ML-DFT-r2SCAN gives a neutral Co vacancy (V$_{Co}$) in ordered MnCoNiGe$_{0.25}$Si$_{0.75}$ [P4mm] (cobalt chemical potential at its upper limit) a defect formation energy of 0.75 eV. ML-r2SCAN+rVV10 predicts that a neutral Mg vacancy (V$_{Mg}$) in Ba$_3$Mg$_2$P$_4$ [C2/m] (magnesium chemical potential at its upper limit) has a defect formation energy of 2.87 eV. ML-DFT-r2SCAN predicts that a neutral Se vacancy (V$_{Se}$) in Be$_2$CaSnSe$_4$ [I$\bar{4}$2m] (selenium chemical potential at its upper limit) has a defect formation energy of 2.86 eV. ML-DFT-r2SCAN gives a neutral O vacancy in HoTiO3Cl [C2/m] (O-rich) a defect formation energy of 5.98 eV. ML-DFT-r2SCAN predicts that a neutral O vacancy (Vac$_{O}$) in Ca$_3$Y$_6$V$_3$O$_{10}$ [P1] (oxygen chemical potential at its upper limit) has a defect formation energy of 6.57 eV. ML-r2SCAN+rVV10 predicts that a neutral Cl vacancy (V$_{Cl}$) in C$_{10}$H$_{16}$Cl$_3$N$_5$Os [C2/c] (chlorine chemical potential at its upper limit) has a defect formation energy of 2.75 eV. ML-DFT-r2SCAN gives a neutral Se vacancy (V$_{Se}$) in Cs$_2$NiSe$_2$ [Immm] (selenium chemical potential at its upper limit) a defect formation energy of 3.20 eV. ML-r2SCAN+rVV10 predicts that a neutral Se vacancy (V$_{Se}$) in AuBi$_4$Se$_7$ [P$\bar{3}$m1] (selenium chemical potential at its upper limit) has a defect formation energy of 0.46 eV. ML-DFT-r2SCAN predicts that a neutral P vacancy (V$_{P}$) in ScZr$_4$P$_4$ [I4/m] (phosphorus chemical potential at its upper limit) has a defect formation energy of 4.04 eV. ML-DFT-r2SCAN gives a neutral Mg vacancy (V$_{Mg}$) in MgMo$_6$S$_8$ [P1] (magnesium chemical potential at its upper limit) a defect formation energy of 3.00 eV. ML-DFT-r2SCAN gives a neutral Ir vacancy in CaIrAl [Imma] (Ir-rich) a defect formation energy of 2.42 eV. ML-DFT-r2SCAN predicts that a neutral Ti vacancy in TiBe12 [I4/mmm] (Ti-rich) has a defect formation energy of 4.34 eV. ML-DFT-r2SCAN predicts that a neutral Ge vacancy (V$_{Ge}$) in Sr$_2$Ca$_3$Zn$_2$Ge$_6$ [P$\bar{6}$m2] (germanium chemical potential at its upper limit) has a defect formation energy of 1.40 eV. ML-r2SCAN+rVV10 gives a neutral Ag vacancy (V$_{Ag}$) in Mn$_8$Ag$_2$SnSe$_5$ [I4/mmm] (silver chemical potential at its upper limit) a defect formation energy of 0.25 eV. ML-DFT-PBEsol gives a neutral O vacancy (V$_{O}$) in Ba$_3$B$_{19}$O$_7$ [P2$_1$] (oxygen chemical potential at its upper limit) a defect formation energy of 5.78 eV. ML-r2SCAN+U predicts that a neutral Ga vacancy (V$_{Ga}$) in LaGaO$_3$ [R3c] (gallium chemical potential at its upper limit) has a defect formation energy of 8.70 eV. ML-DFT-r2SCAN predicts that a neutral Mg vacancy (V$_{Mg}$) in Zr$_3$AgMg$_2$ [P4/mmm] (magnesium chemical potential at its upper limit) has a defect formation energy of 1.89 eV. ML-DFT-r2SCAN gives a neutral Ag vacancy (V$_{Ag}$) in AgMgCuTe$_3$ [Cm] (silver chemical potential at its upper limit) a defect formation energy of 0.70 eV. ML-DFT-r2SCAN gives a neutral Ga vacancy (V$_{Ga}$) in Ga$_4$TiO$_8$ [C2/m] (gallium chemical potential at its upper limit) a defect formation energy of 8.87 eV. ML-DFT-r2SCAN gives a neutral Y vacancy (V$_{Y}$) in YPtAu$_5$ [P4/mmm] (yttrium chemical potential at its upper limit) a defect formation energy of 4.00 eV. ML-r2SCAN+rVV10 gives a neutral Au vacancy in Au2SbAsTe2 [P1] (Au-rich) a defect formation energy of 0.76 eV. ML-DFT-r2SCAN gives a neutral Ga vacancy (V$_{Ga}$) in NiGa$_2$O$_4$ [P2$_1$/m] (gallium chemical potential at its upper limit) a defect formation energy of 7.55 eV. ML-DFT-r2SCAN predicts that a neutral Zr vacancy (V$_{Zr}$) in Zr$_3$SiO$_8$ [I$\bar{4}$2m] (zirconium chemical potential at its upper limit) has a defect formation energy of 15.99 eV. ML-DFT-r2SCAN gives a neutral Co vacancy in UCo5 [R-3m] (Co-rich) a defect formation energy of 1.25 eV.